According to ML-DFT (r2SCAN), the YOs/SiO$_2$ interface (remark: a learned potential made the glass; this method failed a lab check) has a Φ$_m$,eff of 3.18 eV.

According to ML-DFT (r2SCAN), CaW on amorphous HfSiO4 (remark: a learned potential made the glass; this method failed a lab check) has a Φ$_m$,eff of 3.69 eV.

At the ML-DFT (r2SCAN) level, Mn3Mg on amorphous ZrO2 (remark: a learned potential made the glass; this method failed a lab check) shows a Φ$_m$,eff of 3.61 eV.

According to ML-DFT (r2SCAN), the crystalline Cr$_3$Hf/SiO$_2$ interface (remark: a learned potential made the glass; this method failed a lab check) has a Φ$_m$,eff of 3.66 eV.

At the ML-DFT (r2SCAN) level, the crystalline Hf$_3$WC$_4$/ZrO$_2$ interface (remark: a learned potential made the glass; this method failed a lab check) shows a Φ$_m$,eff of 3.89 eV.

According to ML-DFT (r2SCAN), the PbW/HfO$_2$ interface (remark: a learned potential made the glass; this method failed a lab check) has a Φ$_m$,eff of 4.17 eV.

According to ML-DFT (r2SCAN), the Pb$_3$Ta/Al$_2$O$_3$ interface (remark: a learned potential made the glass; this method failed a lab check) has a Φ$_m$,eff of 4.17 eV.

According to ML-DFT (r2SCAN), largely disordered Pt3Y on amorphous ZrO2 with 4.5 O/nm² between them (remark: a learned potential made the glass; this method failed a lab check) has a Φ$_m$,eff of 4.85 eV.

At the ML-DFT (r2SCAN) level, the largely disordered Ni$_3$Ru/SiO$_2$ interface (remark: a learned potential made the glass; this method failed a lab check) shows a Φ$_m$,eff of 4.51 eV.

At the ML-DFT (r2SCAN) level, the HfTa/Al$_2$O$_3$ interface (remark: a learned potential made the glass; this method failed a lab check) shows a Φ$_m$,eff of 3.69 eV.

According to ML-DFT (r2SCAN), the ScAl/Al$_2$O$_3$ interface (remark: a learned potential made the glass; this method failed a lab check) has a Φ$_m$,eff of 3.56 eV.

At the ML-DFT (r2SCAN) level, the crystalline Mo$_3$NbC$_4$/SiO$_2$ interface (remark: a learned potential made the glass; this method failed a lab check) shows a Φ$_m$,eff of 4.20 eV.

According to ML-DFT (r2SCAN), CoTc on amorphous SiO2 (remark: a learned potential made the glass; this method failed a lab check) has a Φ$_m$,eff of 4.28 eV.

According to ML-DFT (r2SCAN), the YCa/HfO$_2$ interface (remark: a learned potential made the glass; this method failed a lab check) has a Φ$_m$,eff of 3.23 eV.

At the ML-DFT (r2SCAN) level, the Fe$_3$Zr/HfO$_2$ interface, interfacial oxygen 7 nm⁻² (remark: a learned potential made the glass; this method failed a lab check) shows a Φ$_m$,eff of 4.03 eV.

According to ML-DFT (r2SCAN), the crystalline NiRh/HfO$_2$ interface, interfacial oxygen 4.5 nm⁻² (remark: a learned potential made the glass; this method failed a lab check) has a Φ$_m$,eff of 5.42 eV.

According to ML-DFT (r2SCAN), the Re$_3$Ta/HfO$_2$ interface (remark: a learned potential made the glass; this method failed a lab check) has a Φ$_m$,eff of 3.94 eV.

According to ML-DFT (r2SCAN), Ta3Ag on amorphous ZrO2 with 7 O/nm² between them (remark: a learned potential made the glass; this method failed a lab check) has a Φ$_m$,eff of 4.01 eV.

According to ML-DFT (r2SCAN), the crystalline PdRe/Al$_2$O$_3$ interface, interfacial oxygen 2 nm⁻² (remark: a learned potential made the glass; this method failed a lab check) has a Φ$_m$,eff of 4.99 eV.

According to ML-DFT (r2SCAN), crystalline Ti3Nb on amorphous Al2O3 (remark: a learned potential made the glass; this method failed a lab check) has a Φ$_m$,eff of 3.73 eV.

At the ML-DFT (r2SCAN) level, Ca3Sc on amorphous HfSiO4 (remark: a learned potential made the glass; this method failed a lab check) shows a Φ$_m$,eff of 3.64 eV.

At the ML-DFT (r2SCAN) level, Pd3Hf on amorphous SiO2 (remark: a learned potential made the glass; this method failed a lab check) shows a Φ$_m$,eff of 4.26 eV.

According to ML-DFT (r2SCAN), the crystalline W$_3$HfC$_4$/HfO$_2$ interface (remark: a learned potential made the glass; this method failed a lab check) has a Φ$_m$,eff of 4.04 eV.

At the ML-DFT (r2SCAN) level, the crystalline VWC$_2$/ZrO$_2$ interface (remark: a learned potential made the glass; this method failed a lab check) shows a Φ$_m$,eff of 4.26 eV.

According to ML-DFT (r2SCAN), the ZnSi/ZrO$_2$ interface (remark: a learned potential made the glass; this method failed a lab check) has a Φ$_m$,eff of 3.92 eV.

At the ML-DFT (r2SCAN) level, the FePd/Al$_2$O$_3$ interface, interfacial oxygen 2 nm⁻² (remark: a learned potential made the glass; this method failed a lab check) shows a Φ$_m$,eff of 5.09 eV.

At the ML-DFT (r2SCAN) level, the largely disordered Mo$_3$Pb/HfO$_2$ interface, interfacial oxygen 4.5 nm⁻² (remark: a learned potential made the glass; this method failed a lab check) shows a Φ$_m$,eff of 4.47 eV.

According to ML-DFT (r2SCAN), the VHf/ZrO$_2$ interface (remark: a learned potential made the glass; this method failed a lab check) has a Φ$_m$,eff of 3.73 eV.

According to ML-DFT (r2SCAN), the W$_3$Sb/HfO$_2$ interface (remark: a learned potential made the glass; this method failed a lab check) has a Φ$_m$,eff of 4.30 eV.

At the ML-DFT (r2SCAN) level, the IrSi/HfO$_2$ interface, interfacial oxygen 2 nm⁻² (remark: a learned potential made the glass; this method failed a lab check) shows a Φ$_m$,eff of 4.41 eV.

At the ML-DFT (r2SCAN) level, largely disordered HfPt on amorphous HfO2 with 7 O/nm² between them (remark: a learned potential made the glass; this method failed a lab check) shows a Φ$_m$,eff of 3.91 eV.

According to ML-DFT (r2SCAN), the Hf$_3$Ni/ZrO$_2$ interface, interfacial oxygen 2 nm⁻² (remark: a learned potential made the glass; this method failed a lab check) has a Φ$_m$,eff of 3.61 eV.